Machine-learned estimates follow: all values approximate what the named method would give, and none is a calculation or measurement. Some random noise has been added.

The entry for Ni(111) in contact with cubic perovskite-structured KTaO3(110) across an interface containing 1.1e15 atoms/cm² of S (remark: this method failed a lab check: a work of adhesion's change between two substrates) records the ML-predicted r²SCAN+rVV10 relaxed work of separation as 0.49 J m-2.
Evaluating the relaxed separation work (lower of the values for leaving the impurity on the film or on the substrate) for Au(001) in contact with Al-terminated 211 MAX-structured Nb2AlC(0001) across an interface containing Ti at 0.58 monolayer coverage (remark: this method has passed no lab check, and failed one on pairs that react) with ML-predicted r²SCAN+rVV10 gives 3.34 J m-2.
Density functional theory with ML-predicted DFT-r2SCAN puts the separation energy per unit area (after relaxation, impurity kept on the side that minimizes the energy) for the Au(001)/Fe2P-structured Pd2Si(0001) junction incorporating Mg at a coverage of 1.15 ML (remark: not checked against measurements) at about 1.9 J m-2.
Checked the ML-predicted r²SCAN+rVV10 work of separation after relaxation for the Cu(001)-on-TaN-terminated ε-Fe2N-structured Ta2N(-12-11) interface carrying N at 3/4 monolayer coverage (remark: this method has passed no lab check, and failed one on pairs that react) and got about 1.8 J m-2.
With ML-predicted DFT-r2SCAN, the interfacial work of separation for the interface between Ir(111) and TiO2(101) (rutile type) containing O at 0.20 monolayer coverage (remark: not checked against measurements) is 0.67 J m-2.
Using ML-predicted r²SCAN+rVV10, we find that the interfacial work of separation for Tl(0001) bonded to Ti-terminated 211 MAX-structured Ti2AlC(0001) with 1.1e15 Al atoms per square centimetre in between (remark: this method has passed no lab check, and failed one on pairs that react) is 1.47 J m-2.
We report the ML-predicted DFT-r2SCAN relaxed separation work for Au(111) bonded to Pt-terminated delafossite-structured PtCoO2(0001) with an amount of H equivalent to 0.43 ML in between (remark: not checked against measurements) as 1.36 J m-2.
